Estimated by a model fitted to DFT

With estimated hybrid DFT (HSE06), we obtain for Ga on the O site next to As on the In site in bixbyite In$_{2}$O$_{3}$ (space group Ia$\bar{3}$, no. 206) a binding energy E$_{b}$ (positive if bound) for As$_{In}^{•}$ + Ga$_{O}$′ → (As$_{In}$-Ga$_{O}$)$^{×}$ of 2.21 eV.
Calculations on Zr migration by the interstitial mechanism in SiO2 (space group P3221) (α-quartz, charge 0) with ML-predicted DFT (r2SCAN) yield a migration barrier of 0.88 eV.